A fitted model's guesses for possibly hypothetical materials (not first-principles results):

With ML-r²SCAN+rVV10, we obtain for an I4/mmm Na2HgO2 (001)/F-43m zinc selenide (110) stack a dipole potential step across the interface of -0.50 eV.

Calculations on rhombohedral Ca3As2 (calcium arsenide) in R-3c, no. 167 with ML-r²SCAN yield a r²SCAN energy gap without spin-orbit interaction of 1.60 eV.

With ML-r²SCAN+U, we obtain for CuIBr in I41/a a largest local moment of 0.43 μ_B.

Calculations on cubic Pb3Li in Im-3, no. 204 with ML-r²SCAN+rVV10 yield a mean ε2 over 800–2500 nm (interband only, no Drude term) of 54.2.